Calculated results with some random noise added

Compound	Space group	Case	Functional	Remark	Result
monoclinic HfO2	P21/c	1NN complex of a single Y atom replacing Hf with Sr on the Hf sublattice	approximate HSE06	the host may rearrange around Sr_Hf–Y_Hf(-1)	-1/-3 thermodynamic level (from VBM) 1.51 eV
4H-silicon carbide	-	substitutional Cl impurity at the C site complexed with a substitutional vanadium impurity at the Si site	approximate HSE06 hybrid DFT	-	binding energy Eb for (Cl(C)–vanadium(Si))^+ formed from Cl(C)^2+ + vanadium(Si)^- (energy released on pairing) 1.99 eV
wurtzite GaN	P63mc	nearest-neighbor pair of an extra, interstitial F atom and a Zn atom occupying a Ga site	approximate HSE06	Zn_Ga–F_i can rearrange into a lower defect; F_i can rearrange into a lower defect	binding energy when E_F lies at mid-gap -0.41 eV
wurtzite AlN	-	Li_Al substitution beside Li in place of one Al atom	approximate HSE06	the host may rearrange around Li_Al–Li_Al(0); Li_Al–Li_Al can rearrange into a lower defect	binding energy of the pair in charge state 0 1.12 eV